{"compound": "YLuSi3O9", "space_group": "P3", "method": "ML-DD-r2SCANH with spin-orbit coupling", "excess of the smallest direct bandgap over the fundamental bandgap at the DD-r2SCANH level [eV]": 0.149}
{"compound": "Ac2NiO4", "space_group": "P1", "method": "ML-DD-r2SCANH with spin-orbit coupling", "excess of the smallest direct bandgap over the fundamental bandgap at the DD-r2SCANH level [eV]": 0.168}
{"compound": "Mg2GeS4", "space_group": "Pmn2_1", "method": "ML-DD-r2SCANH with spin-orbit coupling", "excess of the smallest direct bandgap over the fundamental bandgap at the DD-r2SCANH level [eV]": 0.024}
{"compound": "CsGaH3", "space_group": "P-62m", "method": "ML-DD-r2SCANH with spin-orbit coupling", "excess of the smallest direct bandgap over the fundamental bandgap at the DD-r2SCANH level [eV]": 0.176}
{"compound": "Mg2ZnS3", "space_group": "Cc", "method": "ML-DD-r2SCANH with spin-orbit coupling", "excess of the smallest direct bandgap over the fundamental bandgap at the DD-r2SCANH level [eV]": 0.000}
{"compound": "Na3LiGa2Cl2O12", "space_group": "P2_1/c", "method": "ML-DD-r2SCANH with spin-orbit coupling", "excess of the smallest direct bandgap over the fundamental bandgap at the DD-r2SCANH level [eV]": 0.003}
{"compound": "Sr8MgZn7As8H8", "space_group": "Cm", "method": "ML-DD-r2SCANH with spin-orbit coupling", "excess of the smallest direct bandgap over the fundamental bandgap at the DD-r2SCANH level [eV]": 0.038}
{"compound": "VAgBi2O6", "space_group": "P2_1", "method": "ML-DD-r2SCANH with spin-orbit coupling", "excess of the smallest direct bandgap over the fundamental bandgap at the DD-r2SCANH level [eV]": 0.095}
{"compound": "Nb2Cu2SO7", "space_group": "P2_1/c", "method": "ML-DD-r2SCANH with spin-orbit coupling", "excess of the smallest direct bandgap over the fundamental bandgap at the DD-r2SCANH level [eV]": 0.047}
{"compound": "La5InS8", "space_group": "I-4", "method": "ML-DD-r2SCANH with spin-orbit coupling", "excess of the smallest direct bandgap over the fundamental bandgap at the DD-r2SCANH level [eV]": 0.137}
{"compound": "Mg3Ge3Bi10S2O28", "space_group": "R-3", "method": "ML-DD-r2SCANH with spin-orbit coupling", "excess of the smallest direct bandgap over the fundamental bandgap at the DD-r2SCANH level [eV]": 0.093}
{"compound": "Be5GaAgTeS6", "space_group": "Pmmn", "method": "ML-DD-r2SCANH with spin-orbit coupling", "excess of the smallest direct bandgap over the fundamental bandgap at the DD-r2SCANH level [eV]": 0.030}